# A fitted model's guesses (not calculations)

Formula & Space group & Functional & Remark & Result \\
\hline
Hf2NiCr3S8 & R-3m & ML-DFT (r2SCAN) & - & estimated E_gap 0.00 eV \\
Tb2Se3 (010) & Fddd & ML-RPBE & - & RPBE-calculated hydrogen adsorption energy ΔE_H* 0.98 eV \\
BL Au2O & - & ML-r2SCAN+rVV10 & this method failed a lab check & energy per unit area required to separate the layers 0.430 J m-2 \\
interface between amorphous Ga0.7Ta0.3O1.8 and SiGe & - & ML-r2SCAN with hybrid band edges & a learned potential made the glass; this method failed a lab check & electron injection barrier 0.74 eV \\
Y11ScCo35SnB24 & Cm & ML-DFT (r2SCAN) & - & formation enthalpy -0.39 eV atom⁻¹ \\
Mn4Co3WO12 & P-1 & ML-r2SCAN+U & without LO-TO splitting & highest phonon wavenumber at q = 0 (without LO–TO splitting) 738 cm^-1 \\
melt-quenched amorphous Se0.84Si0.13Ge0.03 & - & ML-r2SCAN+rVV10 & a learned potential made the glass & formation energy -0.13 eV atom⁻¹ \\
interface between amorphous Mg0.7Ta0.3Pd1.45 and GaN & - & ML-r2SCAN with hybrid band edges & a learned potential made the glass; this method failed a lab check & electron injection barrier 0.48 eV \\